Surrogate-model predictions

[ML-estimated HSE06] monoclinic HfO2, 1NN complex of the O_i defect with Be on the Hf sublattice (remark: shallow levels aren't counted): ε(-1/-2) above the valence band maximum = 1.97 eV